Surrogate-model predictions for possibly hypothetical materials

When NaTa0.25Sb0.75O3/LaGaO3 on PbSnO3(001) is calculated with an ML model of a dielectric-dependent hybrid+SOC (remark: this method failed a lab check), the electron barrier from NaTa0.25Sb0.75O3 into LaGaO3 is 2.2 eV.
We ran an ML model of a dielectric-dependent hybrid+SOC on the interface of BaZr0.75Ti0.25O3 with Sr0.5Pb0.5SnO3 (substrate: LaScO3(001)) (remark: this method failed a lab check) and found that its electron barrier from BaZr0.75Ti0.25O3 into Sr0.5Pb0.5SnO3 is -0.5 eV.
We ran an ML model of a dielectric-dependent hybrid+SOC on the interface of NaTaO3 with LaScO3 (substrate: PrScO3(001)) (remark: this method failed a lab check) and found that its electron barrier from NaTaO3 into LaScO3 is 2.2 eV.
When the interface of Sr0.5Ca0.5SnO3 with PbTiO3 (substrate: K0.5Ag0.5TaO3(001)) is calculated with an ML model of a dielectric-dependent hybrid+SOC (remark: this method failed a lab check), the electron barrier from Sr0.5Ca0.5SnO3 into PbTiO3 is -0.5 eV.
When the interface of KTaO3 with K0.5Ag0.5NbO3 (substrate: YLuO3(001)) is calculated with an ML model of a dielectric-dependent hybrid+SOC (remark: this method failed a lab check), the electron barrier from KTaO3 into K0.5Ag0.5NbO3 is -0.6 eV.
We ran an ML model of a dielectric-dependent hybrid+SOC on the interface of LaAl0.75Sc0.25O3 with PbTiO3 (substrate: NdScO3(001)) (remark: this method failed a lab check) and found that its electron barrier from LaAl0.75Sc0.25O3 into PbTiO3 is -2.5 eV.
We ran an ML model of a dielectric-dependent hybrid+SOC on the interface of SrHfO3 with LaScO3 (substrate: AgNbO3(001)) (remark: this method failed a lab check) and found that its electron barrier from SrHfO3 into LaScO3 is 0.4 eV.
When the interface of β-Al1.25In0.5Ga0.25O3 with β-Al0.5In0.5GaO3 (substrate: β-Ga2O3(010)) is calculated with an ML model of a dielectric-dependent hybrid+SOC (remark: this method failed a lab check), the electron barrier from β-Al1.25In0.5Ga0.25O3 into β-Al0.5In0.5GaO3 is -0.5 eV.